Task: estimate the ML-DFT-r2SCAN result for Ta12Mg3N8 in I4mm.
Answer: modulus of rigidity (G) 134 GPa